Estimated by a model fitted to DFT

With ML-predicted HSE06, we obtain for a nearest-neighbor pair of N in place of one O atom and Ba in place of one Zr atom in monoclinic ZrO2 (remark: shallow levels aren't counted) a ε(+2/0) above the valence band maximum of 2.04 eV.

With ML-predicted HSE06, we obtain for substitutional Ni on the La sublattice beside a C_La substitution in rhombohedral LaAlO3 (R-3c) (remark: shallow levels aren't counted) a transition level above valence band (+4/+3) of 0.2 eV.

With estimated HSE06, we obtain for the nearest-neighbour pair of interstitial K and the O interstitial in alpha-quartz SiO2 (P3221) (remark: shallow levels aren't counted) a ε(0/-1) above the valence band maximum of 3.25 eV.

With ML-estimated HSE06, we obtain for the first-neighbour pair formed by an interstitial Mn atom and Nb occupying one Al site in wurtzite AlN (P63mc) (remark: shallow levels aren't counted) a ε(-1/-2) referenced to the valence band edge of 5.55 eV.

Calculations on the 1NN complex of interstitial F with Cu at a site normally held by Hf in monoclinic HfO2 with surrogate HSE06 (remark: shallow levels aren't counted) yield a transition level for -2/-3 relative to the VBM of 2.72 eV.

With ML-HSE06, we obtain for a nearest-neighbor pair of Na at an Al site and C substituting for O in corundum (Al2O3) (remark: shallow levels aren't counted) a ε(0/-2) − E_V of 4.22 eV.

With ML-estimated HSE06, we obtain for a complex of Ti in place of one C atom and a Ni_i interstitial in diamond (remark: shallow levels aren't counted) a position of the +2/+1 level above the VBM of 0.4 eV.

Calculations on the P_Zn-Si_Zn complex in crystalline InGaZnO4, with Ga and Zn ordered in rows with surrogate HSE06 (remark: shallow levels aren't counted) yield a transition level above valence band (+3/+1) of 2.97 eV.

With surrogate HSE06, we obtain for Cl at a site normally held by C and a single Se atom replacing Si side by side in 3C-SiC (F-43m) (remark: shallow levels aren't counted) a +3/+2 level, VBM-referenced of 1.02 eV.

With ML-predicted HSE06, we obtain for a complex of the Ni-on-Ga substitution and the Ga vacancy at nearest-neighbour separation in beta-Ga2O3 (C2/m) (remark: shallow levels aren't counted) a transition level above valence band (+1/0) of 1.35 eV.

With ML-HSE06, we obtain for a complex of S at a Si site and a Mn interstitial in silicon (remark: shallow levels aren't counted) a location of ε(+1/0) above the valence band edge of 1.03 eV.

With estimated HSE06, we obtain for Cu at a site normally held by Ga paired with Ca at a site normally held by Ga at nearest-neighbour distance in zinc-blende GaAs (F-43m) (remark: shallow levels aren't counted) a (-2/-3) level measured from the valence band maximum of 0.9 eV.

Calculations on a complex of Sb replacing an Y atom and Zn replacing an Y atom in bixbyite Y2O3 with ML-predicted HSE06 (remark: shallow levels aren't counted) yield a ε(+3/+2) − E_V of 0.37 eV.

Calculations on As on O's site next to Y on Zr's site in HfZrO4 (Pc) (an ordered alloy) with ML-HSE06 (remark: shallow levels aren't counted) yield a transition level above valence band (0/-2) of 2.76 eV.

With ML-estimated HSE06, we obtain for the nearest-neighbour configuration of interstitial Ni and the Ta_In substitutional defect in bixbyite In2O3 (remark: shallow levels aren't counted) a +4/+3 ionization level above the VBM of 1.46 eV.

Calculations on a Li_i interstitial beside Sb in place of one B atom in bulk hexagonal BN with ML-HSE06 (remark: shallow levels aren't counted) yield a transition level above valence band (+1/0) of 3.5 eV.

With surrogate HSE06, we obtain for sodium substituting for zinc beside iron replacing a zinc atom in zincite (ZnO) (remark: shallow levels aren't counted) an energy of the 0/-1 transition above the valence band top of 2.35 eV.

With ML-predicted HSE06, we obtain for a nearest-neighbor pair of a copper atom at an interstitial site and indium replacing a gallium atom in wurtzite GaN (remark: shallow levels aren't counted) a transition level above valence band (+1/-1) of 3.11 eV.

Calculations on the sodium interstitial complexed with a vanadium substitutional in diamond-cubic Ge with estimated hybrid DFT (HSE06) (remark: shallow levels aren't counted) yield a (0/2+) thermodynamic transition level above the valence band edge of 0.08 eV.

Calculations on the Ta_Ti-Cr_i complex in anatase TiO2 with ML-HSE06 (remark: shallow levels aren't counted) yield a transition level for +3/+2 relative to the VBM of 2.64 eV.

Calculations on As on S's site next to Sc on Mo's site in bulk 2H-MoS2 with ML-HSE06 (remark: shallow levels aren't counted) yield a ε(-2/-3) referenced to the valence band edge of 1.31 eV.

Calculations on C occupying one Ge site in the first coordination shell of the Na-on-Si substitution in zinc-blende SiGe (an ordered alloy) with estimated HSE06 (remark: shallow levels aren't counted) yield a ε(-1/-2) above the valence band maximum of 0.7 eV.

With ML-estimated HSE06, we obtain for Cl on O's site next to a vacancy of Si in Si2N2O (Cmc21) (remark: shallow levels aren't counted) a (-1/-2) level measured from the valence band maximum of 3.42 eV.